# Estimates from a network trained on simulations for possibly hypothetical materials (not first-principles results)

Cr3P4Te3 (Im-3m) by ML-r²SCAN → E_f -0.12 eV atom⁻¹